{"compound": "CuSiO4", "space_group": "I4_1md", "method": "ML-r2SCAN", "heat of formation [eV atom⁻¹]": -1.54}
{"compound": "LiBa3SbO6", "space_group": "R-3c", "system": "(11-20) surface", "method": "ML-r2SCAN+rVV10", "E_vac − E_VBM [eV]": 3.62}
{"compound": "Nb2V2Mo3", "space_group": "C2/m", "method": "ML-PBEsol with spin–orbit coupling", "ρ(300 K) [μΩ-cm]": 14.6}
{"compound": "amorphous Ga37Ge16Se47", "method": "ML-r2SCAN with HSE06's shift", "remark": "a learned potential made the glass; this method failed a lab check", "predicted Tauc gap [eV]": 1.16}
{"compound": "Nb3InBi (110)", "space_group": "P4/nmm", "method": "ML-r2SCAN+rVV10", "work function [eV]": 4.22}
{"compound": "BaMn3Fe2Si4S14", "space_group": "P2_1", "method": "ML-r2SCAN+U and HSE06", "high-frequency relative permittivity": 5.45}
{"compound": "TaAsO4", "space_group": "Pna2_1", "system": "Nd-on-As substitution", "method": "an ML model of the study of a defect (r2SCAN, against HSE06's band edges)", "remark": "further charges may be stable", "defect formation energy at mid-gap under the most favorable growth conditions [eV]": 1.41}
{"compound": "Sr7Ca2Zn8Ni2Bi", "space_group": "Pm", "method": "ML-r2SCAN", "shear modulus G [GPa]": 15.9}
{"compound": "Sr4RhNbO8", "space_group": "Cmmm", "system": "for T = 300 K", "method": "ML-r2SCAN", "isotopically pure κph [W m⁻¹ K⁻¹]": 3.03}
{"compound": "Ni5O4Se", "space_group": "P6_3/mmc", "method": "ML-r2SCAN, quasi-harmonic to first order", "αV/3 at 300 K (r2SCAN) [×10⁻⁶ K⁻¹]": 11.9}
{"compound": "Ca5P3O12F(0001) grown on La2O2S(0001)", "method": "ML-r2SCAN+rVV10", "remark": "this method failed a lab check", "work of separation W_sep [J m⁻²]": 0.84}
{"compound": "melt-quenched amorphous Ga27Sb10Te30S33 (at.%)", "method": "ML-r2SCAN with HSE06's shift", "remark": "a learned potential made the glass; this method failed a lab check", "predicted Tauc gap [eV]": 1.03}
{"compound": "Sr3Ti4SnF28", "space_group": "C2", "method": "ML-r2SCAN", "bulk modulus B0 [GPa]": 24.5}
{"compound": "HfSe3(10-1)/PbSe(110) stack", "method": "ML-r2SCAN+rVV10 with HSE06 band edges", "valence band offset Ev(HfSe3) − Ev(PbSe) [eV]": -0.09}
{"compound": "LaAuZn2Al", "space_group": "Imm2", "method": "ML-r2SCAN", "ωp [eV]": 5.20}
{"compound": "ordered ZnGe0.5Si0.5Sb0.125P1.875", "space_group": "P1", "method": "ML-r2SCAN", "effective hole mass [m_0]": 0.46}
{"compound": "Ni3PH (10-11)", "space_group": "R-3c", "method": "ML-r2SCAN", "surface formation energy [J m⁻²]": 1.11}
{"compound": "ZrBi/6H-SiC(0001) Schottky contact", "method": "ML-r2SCAN", "energy per unit interface area [J m⁻²]": 1.58}
{"compound": "K2Ge2S5·H2O", "space_group": "P1", "system": "temperature: 300", "method": "ML-r2SCAN", "isotopically pure average lattice thermal conductivity at 300 K (r2SCAN, BTE) [W m⁻¹ K⁻¹]": 0.64}
{"compound": "BaSi/GaN(000-1) Schottky contact", "method": "ML-r2SCAN with HSE06 band edges", "remark": "this method failed a lab check", "n-type barrier height [eV]": 1.29}
{"compound": "Ir (iridium)", "space_group": "Fm-3m", "system": "aluminum dissolved at low concentration", "method": "ML-r2SCAN", "heat of solution with respect to the pure elemental solute [eV]": -1.69}
{"compound": "amorphous P0.9Al0.1O2.4–Ge interface", "method": "ML-r2SCAN with hybrid band edges", "remark": "a learned potential made the glass; this method failed a lab check", "conduction band offset Ec(P0.9Al0.1O2.4) − Ec(Ge) [eV]": 4.65}
{"compound": "CsGaSbH", "space_group": "P3m1", "method": "ML-G0W0 with spin-orbit coupling", "predicted electronic band gap [eV]": 1.36}
{"compound": "Ba2In5", "space_group": "P4/mbm", "method": "ML-r2SCAN", "bulk modulus B0 [GPa]": 33.0}